Properties predicted by machine learning for known or invented materials.

When Pd on an AlAs(110) substrate is calculated with ML-r2SCAN, the interface energy E_int is -1.74 J m⁻².